Within ML-r²SCAN+rVV10, non-crystalline GeSbTe (atomic ratio Ge:Sb:Te = 31:37:32) (remark: a learned potential made the glass) is found to have a density of 5.78 g/cm3.